{"formula": "La3NpO7", "sg": "#2", "xc": "ML-r2SCAN+U and PBEsol+U", "electronic contribution to the dielectric constant": 4.8}
{"formula": "amorphous Zr71Al14Zn8Te7 oxide", "xc": "ML-r2SCAN+rVV10", "remark": "a learned potential made the glass", "tensile modulus [GPa]": 128}
{"formula": "Zn2TeSe", "sg": "#160", "case": "substitutional dysprosium impurity at the zinc site", "xc": "an ML model of the study of a defect (r2SCAN+rVV10, against HSE06's band edges, with one trapped carrier's self-interaction removed)", "remark": "further charges may be stable", "formation energy of the defect with the Fermi level at mid-gap, under growth conditions that favour it [eV]": 1.3}
{"formula": "Si2Cu5Ga3", "sg": "R-3m", "case": "(0001) surface", "xc": "ML-r2SCAN", "WF [eV]": 4.6}